Learned estimates of DFT results for known or invented materials

magnesium palladium antimonide (MgPdSb) [No. 62], (1 0 0) slab by ML-r²SCAN => surface energy per unit area 0.8 J m-2
PdIF₆ [No. 62] by ML-r2SCAN and HSE06 => high-frequency relative permittivity 3.1
AcBi3Te6 [R-3m], Bi and Ac on each other's sites, charge: 0 by ML-r2SCAN+rVV10 => E_f (close antisite pair) 0.1 eV
La₃CO₂ (01-11) [No. 164] by ML-r²SCAN => work function Φ 2.1 eV